Cu4Sb2Zr3 (space group C2/m)
functional: ML-DFT-r2SCAN
volume-normalized absorption cross section of a small nanosphere in water (400–700 nm): 13.6 μm²/μm³

Ge2NiY2 (space group P4/mbm)
functional: ML-DFT-r2SCAN
volume-normalized absorption cross section of a small nanosphere in water (400–700 nm): 13.3 μm²/μm³

CoLiSn4 (space group I4/mcm)
functional: ML-DFT-r2SCAN
volume-normalized absorption cross section of a small nanosphere in water (400–700 nm): 8.60 μm²/μm³

Hf6Sc11BiP6 (space group P3m1)
functional: ML-DFT-r2SCAN
volume-normalized absorption cross section of a small nanosphere in water (400–700 nm): 15.7 μm²/μm³

Li2Pd2H (space group Cmce)
functional: ML-DFT-r2SCAN
volume-normalized absorption cross section of a small nanosphere in water (400–700 nm): 23.0 μm²/μm³

CuFe4In (space group F-43m)
functional: ML-DFT-r2SCAN
volume-normalized absorption cross section of a small nanosphere in water (400–700 nm): 17.6 μm²/μm³

Ag4Pt5Ra (space group P4/mmm)
functional: ML-DFT-r2SCAN
volume-normalized absorption cross section of a small nanosphere in water (400–700 nm): 19.3 μm²/μm³

CaGa2Sb (space group P4/mmm)
functional: ML-DFT-r2SCAN
volume-normalized absorption cross section of a small nanosphere in water (400–700 nm): 12.0 μm²/μm³

Au2C6Ca3La3Zn2 (space group Ima2)
functional: ML-DFT-r2SCAN
volume-normalized absorption cross section of a small nanosphere in water (400–700 nm): 22.3 μm²/μm³

AsAu4Ca3 (space group R-3m)
functional: ML-DFT-r2SCAN
volume-normalized absorption cross section of a small nanosphere in water (400–700 nm): 21.0 μm²/μm³

HfMoZnZr (space group P4mm)
functional: ML-DFT-r2SCAN
volume-normalized absorption cross section of a small nanosphere in water (400–700 nm): 11.6 μm²/μm³

Al2CaGa2 (space group I4/mmm)
functional: ML-DFT-r2SCAN
volume-normalized absorption cross section of a small nanosphere in water (400–700 nm): 8.74 μm²/μm³

TaW7C8 (space group P-6m2)
functional: ML-DFT-r2SCAN
volume-normalized absorption cross section of a small nanosphere in water (400–700 nm): 7.23 μm²/μm³

IrMoSbV (space group F-43m)
functional: ML-DFT-r2SCAN
volume-normalized absorption cross section of a small nanosphere in water (400–700 nm): 7.46 μm²/μm³

Ir3Ti2Zr (space group P4/mmm)
functional: ML-DFT-r2SCAN
volume-normalized absorption cross section of a small nanosphere in water (400–700 nm): 8.97 μm²/μm³

CaGa3Sm2 (space group P4/mmm)
functional: ML-DFT-r2SCAN
volume-normalized absorption cross section of a small nanosphere in water (400–700 nm): 13.9 μm²/μm³

Al2B6Ca3Ru6Zn (space group R-3m)
functional: ML-DFT-r2SCAN
volume-normalized absorption cross section of a small nanosphere in water (400–700 nm): 14.7 μm²/μm³

NiInGe (space group C2221)
functional: ML-DFT-r2SCAN
volume-normalized absorption cross section of a small nanosphere in water (400–700 nm): 11.5 μm²/μm³

S2SnZn6 (space group C2/m)
functional: ML-DFT-r2SCAN
volume-normalized absorption cross section of a small nanosphere in water (400–700 nm): 12.5 μm²/μm³

Ba2Cu3La6Sr4 (space group P3)
functional: ML-DFT-r2SCAN
volume-normalized absorption cross section of a small nanosphere in water (400–700 nm): 33.0 μm²/μm³

Ag10Co2Mn5Si3 (space group P4mm)
functional: ML-DFT-r2SCAN
volume-normalized absorption cross section of a small nanosphere in water (400–700 nm): 19.7 μm²/μm³

Bi2PSSn4 (space group P2/m)
functional: ML-r2SCAN+rVV10
volume-normalized absorption cross section of a small nanosphere in water (400–700 nm): 8.04 μm²/μm³

Au6Zn5 (space group C2/m)
functional: ML-DFT-r2SCAN
volume-normalized absorption cross section of a small nanosphere in water (400–700 nm): 15.6 μm²/μm³

Ca2Pd2Y (space group P21/m)
functional: ML-DFT-r2SCAN
volume-normalized absorption cross section of a small nanosphere in water (400–700 nm): 30.5 μm²/μm³